Machine-learning estimates, not calculations

cubic Ag(111)/orthorhombic Hf3AlN(010) by ML-predicted r2SCAN+rVV10 -> work of separation per unit area 3.06 J/m²